According to ML-r²SCAN, TlNpO4 (P21/c) has a shear modulus of 19.2 GPa.
According to ML-r2SCAN+U, CaRh3O4 (Pm-3n) has a shear modulus of 73 GPa.